Estimates for ideal, clean interfaces

CuAu(001) (P4/mmm) on an YPt<sub>3</sub>(100) (Pm-3m) substrate
functional: ML-estimated r2SCAN+rVV10
separation work: 4.74 J/m^2

Ni(111) (Fm-3m) on a SrMg<sub>2</sub>As<sub>2</sub>(0001) (P-3m1) substrate
functional: ML-estimated r2SCAN+rVV10
remark: this method failed a lab check: work of separation
separation work: 1.66 J/m^2